Estimates, from a fitted model

# ML-estimated elastic constant C13 [GPa]; ML-estimated volume per atom [Å³]; ML-estimated shear modulus [gigapascals]
YLi4P3O11: 44.2 11.41 37.6
BaAl2Pt2C: 85 18.05 53
Al0.81Sc0.19N: 120 10.91 100
Hg5Ge6: 37.8 22.7 12.4
LiYb0.05Y0.95F4: 54 11.85 36.1
Zn0.9P0.1: 54 15.72 34.6
ScCo4As8: 77 15.59 84
Mg0.99Mn0.01O2H2: 8.3 8.19 36.9